Output of a DFT surrogate for possibly hypothetical materials.

compound & space group & method & ΔH$_{f}$ [eV per atom] \\
\hline
Ba2TbAu2 & Pnma & ML-r2SCAN meta-GGA & -0.67 \\
CuPd$_{2}$Pt$_{8}$ & C2/m & ML-r2SCAN meta-GGA & -0.05 \\